formula; symmetry; functional; remark; result
Ho5In3; #193; ML-DFT-r2SCAN; -; plasma frequency 1.83 eV
Rh2P on AlGaAs2(110); -; ML-r²SCAN with HSE06 band edges; this method failed a lab check; electron barrier 0.85 eV
Ga2Te3; P42/mnm; ML-DFT-HSE06; -; electronic permittivity 8.1
amorphous Sb oxynitride with 17% N; -; ML-DFT-r2SCAN; a learned potential made the glass; formation energy -1.44 eV/atom